amorphous B0.55Al0.28Si0.17O1.59
functional: ML-r2SCAN
remark: a learned potential made the glass
static relative permittivity: 4.4